bilayer NbSeS; ML-r2SCAN+rVV10 (remark: this method failed a lab check); work of separation: 0.370 J/m²
InAs3O9 (space group Cc), (010) surface; ML-r2SCAN+U+rVV10; surface energy: 1.09 J/m²